Surrogate-model predictions

Hf$_5$Ge$_3$ (10$\bar{1}$1)/KSmS$_2$ (10$\bar{1}$4) interface / ML-predicted r2SCAN+rVV10 (remark: this method failed a lab check: work of separation) / work of separation (WoS): 1.5 J/m²
CoSi$_2$ (111)/AuSn$_4$ (001) interface / ML-predicted r2SCAN+rVV10 / work of separation (WoS): 1.7 J/m²
TaB (111)/AlB$_2$ (10$\bar{1}$1) interface / ML-predicted r2SCAN+rVV10 / work of separation (WoS): 4 J/m²
TaBO$_4$ (110)/MgB$_4$ (001) interface / ML-predicted r2SCAN+rVV10 / work of separation (WoS): 2.1 J/m²
Sc$_5$Ge$_3$ (10$\bar{1}$0)/ZnSnAs$_2$ (110) interface / ML-predicted r2SCAN+rVV10 (remark: this method failed a lab check: work of separation) / work of separation (WoS): 2.2 J/m²
TiSi$_2$ (001) [Fddd]/Li$_3$Sb (111) interface / ML-predicted r2SCAN+rVV10 (remark: this method failed a lab check: work of separation) / work of separation (WoS): 1.3 J/m²
SrHg (111)/rhombohedral MoS$_2$ (0001) interface / ML-predicted r2SCAN+rVV10 (remark: this method failed a lab check: work of separation) / work of separation (WoS): 1.1 J/m²
Ni$_2$Ge (001)/CuGaS$_2$ (110) interface / ML-predicted r2SCAN+rVV10 (remark: this method failed a lab check: work of separation) / work of separation (WoS): 2.1 J/m²